amorphous HfO₂/largely disordered AgRe interface by ML-r²SCAN (remark: a learned potential made the glass) -> ideal work of separation with unrelaxed surfaces 0.90 J/m²
gallium-silicon-arsenic-tellurium glass (7 at.% Ga, 5 at.% Si, 28 at.% As and 60 at.% Te) by ML-HSE (remark: a learned potential made the glass) -> estimated electronic band gap ignoring tail states 1.40 eV
Ba₂Y₂Al₃NiN₇ (No. 26) by ML-r2SCAN, averaged at 300 K, over all directions -> mean hole effective mass mh* 2.77 m₀
sodium in tantalum at 600 K by ML-r²SCAN -> free energy of solute segregation to grain boundaries -1.02 eV
Li3Mn2SbO6 (C2/m) by ML-r2SCAN+U -> hole mass 6.1 m₀
Zr₄Fe₃Ru (No. 123) by ML-r²SCAN -> ħω_p 3.49 eV
arsenic-antimony-selenium glass (40 at.% As, 13 at.% Sb and 47 at.% Se) by ML-r2SCAN+rVV10 (remark: a learned potential made the glass) -> mass per unit volume 4.74 g/cm^3
LaPtNbO₆ (No. 216), (1 1 0) slab, from the bulk band edges by ML-HSE -> ionization energy 7.04 eV
La₃Te₄ on a GaN (0001̄) substrate by ML-r²SCAN -> areal energy density of the interface 1.36 J/m²
Ga2Zn2S (R-3m), (0001) surface by ML-r2SCAN+rVV10 -> work function Φ 4.67 eV
Cs₁₃Ta₆Mn₆Cl₄₃ (No. 6), at 300 K by ML-r2SCAN+U+rVV10 -> lattice thermal conductivity κl in the absence of isotopic disorder 0.37 W/(m·K)
cubic C (111) on a spinel MgSc₂S₄ (110) substrate by ML-r2SCAN+rVV10 with HSE06 band edges -> valence band offset Ev(C) − Ev(MgSc₂S₄) 0.03 eV
cobalt-zirconium-aluminum-niobium glass (68 at.% Co, 24 at.% Zr, 5 at.% Al and 3 at.% Nb) by ML-r²SCAN (remark: a learned potential made the glass) -> mass per unit volume 7.92 g/cm^3
Ga3Fe2Pd3Pt (P4/mmm) by ML-r²SCAN -> estimated VBM–CBM gap 0.00 eV
TiRe on a β-Ga₂O₃ (001) substrate by ML-r2SCAN with HSE06 band edges (remark: this method failed a lab check) -> n-type Schottky barrier height -0.11 eV
Rb₂K₂CdAs₂ (No. 166) by ML-r2SCAN+rVV10 -> hole mass 2.60 m₀